A fitted model's guesses for real and hypothetical materials.

Task: estimate the ML-r2SCAN meta-GGA result for amorphous SiO₂/HfO₂ with a mixed-oxide dipole layer (50% Ag, 50% Be) (remark: a learned potential made the glass; this method failed a lab check; the HfO2 is largely crystalline).
Answer: threshold shift -0.62 V

Q: What does ML-r2SCAN with HSE06 band edges give for CaSi/c-BN(001) (remark: this method failed a lab check)?
A: The electron barrier is 2.8 eV.

Task: estimate the ML-r2SCAN meta-GGA result for a dilute Ti solute in Ag in Fm-3m.
Answer: heat of solution from its element 0.6 eV

Q: What does ML-r2SCAN+rVV10 with HSE06 band edges give for a cubic Cu₃Au(100)/rhombohedral CaMgC₂O₆(101̄1) stack (remark: this method failed a lab check)?
A: The electron barrier is 2.8 eV.

Task: estimate the ML-r2SCANh result for Ti₁₅B₄N₁₁ in P1.
Answer: estimated band gap 0.0 eV

Q: What does ML-r2SCAN+rVV10 give for Rh₂RuTe₆ in Pnnm?
A: The formation energy is -0.4 eV per atom.

Task: estimate the ML-PBEsol + SOC result for NbRu₃P₂ in Pmc2₁.
Answer: resistivity at 300 K 158 μΩ cm

Q: What does ML-r2SCAN with HSE06 band edges give for MoB/InAlP₂(001) (remark: this method failed a lab check)?
A: The electron barrier is 1.2 eV.

Q: What does ML-PBEsol+U give for Eu₂BP₂Br in P1̄?
A: The electronic permittivity is 6.8.

Q: What does ML-r2SCAN meta-GGA give for amorphous (Ta₂O₅)₀.₆₉(La₂O₃)₀.₃₁ (remark: a learned potential made the glass)?
A: The static dielectric constant is 20.

Task: estimate the ML-r2SCAN+rVV10 result for the MgZn₂Te₃ (112) surface in P4₂/mcm.
Answer: surface energy 0.4 J/m²

Q: What does ML-r2SCAN+rVV10 give for amorphous Si₀.₅₆Al₀.₄₄O₁.₀₂₄N₀.₅₀₄ (remark: a learned potential made the glass)?
A: The density is 2.9 g/cm³.

Q: What does an ML model of a dielectric-dependent hybrid + SOC give for a β-(AlₓGa₁₋ₓ)₂O₃ (x = 0.75)/β-Al₀.₅In₀.₂₅Ga₁.₂₅O₃ heterostructure, strained to β-Al₀.₇₅In₀.₂₅GaO₃ (001) (remark: this method failed a lab check)?
A: The hole barrier from the first layer into the second is -0.3 eV.

Task: estimate the ML-r2SCAN+rVV10 result for amorphous Ge₀.₇₁La₀.₂₉O₀.₃₀₈N₁.₀₃₁ (remark: a learned potential made the glass).
Answer: Young's modulus 103 GPa

Task: estimate the ML model of a dielectric-dependent hybrid + SOC result for a KₓAg₁₋ₓNbO₃ (x = 0.5)/NaSbO₃ heterostructure, strained to SrTiO₃ (001) (remark: this method failed a lab check).
Answer: electron barrier from the first layer into the second -0.5 eV

Task: estimate the ML-r2SCAN+rVV10 with HSE06 band edges result for a cubic Nb(111)/monoclinic ScNbO₄(010) stack (remark: this method failed a lab check).
Answer: electron barrier 0.8 eV

Q: What does ML-r2SCAN with HSE06 band edges give for W on Ta's site in Sr2GaTaO6 in I4/m (remark: further charges may be stable)?
A: The transition level above valence band (0/-1) is 4.4 eV.

Q: What does ML-r2SCAN+rVV10 give for Re(0001) on IrO2(101) (rutile structure) (remark: this method failed a lab check)?
A: The work of separation is 3.7 J/m².

Q: What does ML-r2SCAN meta-GGA give for the (122) surface of CaLaPdGa in Amm2?
A: The work function is 3.0 eV.

Task: estimate the ML-r2SCAN meta-GGA result for amorphous Pt49W28Fe23 (remark: a learned potential made the glass).
Answer: density 15.5 g/cm³

Task: estimate the ML model of the study of a defect (r2SCAN, against HSE06's band edges) result for Gd on Ga's site in Ga4As3P in P-43m (remark: further charges may be stable).
Answer: defect's formation energy in mid-gap, under the growth that favours it 2.4 eV

Task: estimate the ML-r2SCAN+rVV10 with HSE06 band edges result for the orthorhombic K₂PtS₂(001)/cubic SiGe(110) interface.
Answer: valence offset (film less substrate) -0.3 eV

Q: What does ML-r2SCAN meta-GGA give for Sc₆Ge₆Sb₂Se₃N₁₀ in C2/c?
A: The electronic permittivity is 10.

Q: What does ML-r2SCAN meta-GGA give for Ni₄Sc₁₃Hf₆In₅Te₈O₄ in I4/mmm?
A: The estimated band gap is 0.0 eV.